Surrogate-model predictions

Pt (001)–SrVO3 (110) (cubic perovskite type) interface
functional: ML-predicted r2SCAN+rVV10
remark: this method has passed no lab check, and failed one on pairs that react
separation work: 1.47 J m-2

Ba3V2O8 (0001) grown on TeO2 (101)
functional: ML-predicted r2SCAN+rVV10
ideal work of separation (W_sep): 0.59 J m-2

YbHg (110) grown on As2Se3 (010)
functional: ML-predicted r2SCAN+rVV10
remark: this method failed a lab check: work of separation
ideal work of separation (W_sep): 1.79 J m-2

MgAu (110) grown on Re (0001)
functional: ML-predicted r2SCAN+rVV10
ideal work of separation (W_sep): 2.92 J m-2

P63/mmc Re(0001) on Pa-3 PdAs2(111)
functional: ML-predicted r2SCAN+rVV10
ideal work of separation (W_sep): 3.36 J m-2

Zn2V2O7 (021) grown on Y2O3 (110)
functional: ML-predicted r2SCAN+rVV10
ideal work of separation (W_sep): 0.87 J m-2

CoB (110) grown on Mo2N (001)
functional: ML-predicted r2SCAN+rVV10
ideal work of separation (W_sep): 3.98 J m-2

Sr2SnS4 (010) grown on PbBi2S4 (001)
functional: ML-predicted r2SCAN+rVV10
ideal work of separation (W_sep): 0.49 J m-2

I4/mcm W2B(001) on Fm-3m AgBr(100)
functional: ML-predicted r2SCAN+rVV10
remark: this method failed a lab check: work of separation
ideal work of separation (W_sep): 1.93 J m-2

YPd3 (110) grown on ZrN (100)
functional: ML-predicted r2SCAN+rVV10
ideal work of separation (W_sep): 2.6 J m-2

ZrW2 (111) grown on Nb2GaC (0001)
functional: ML-predicted r2SCAN+rVV10
ideal work of separation (W_sep): 6.27 J m-2

ScTe (10-11) grown on Na (110)
functional: ML-predicted r2SCAN+rVV10
ideal work of separation (W_sep): 0.69 J m-2

LaS (100) grown on Sn (101)
functional: ML-predicted r2SCAN+rVV10
ideal work of separation (W_sep): 1.29 J m-2

Rh (111) grown on TiSi2 (021) [Cmcm]
functional: ML-predicted r2SCAN+rVV10
ideal work of separation (W_sep): 4.58 J m-2

Fm-3m GeTe(100) on P-1 Nb2Se9(010)
functional: ML-predicted r2SCAN+rVV10
ideal work of separation (W_sep): 0.59 J m-2

MoP (10-11) grown on Ti3Al (10-10)
functional: ML-predicted r2SCAN+rVV10
ideal work of separation (W_sep): 4.35 J m-2